Estimates, from a fitted model

# ML-estimated thermal conductivity [W/(m K)]; ML-estimated enthalpy of formation [eV/atom]
Fe2 O1 10.8, -0.8
KSi3As3 3.90, -0.34
Rb11Pb2Br15 0.434, -1.8
Sr0.2Pb0.8S 0.93, -0.9
V2InAgAs4O17 2.06, -1.6
Al1 Sb1 Sn2 Te5 0.56, -0.34
Tl2SiS3 0.57, -0.64
Na4 O4 Rb1 1.75, -1.3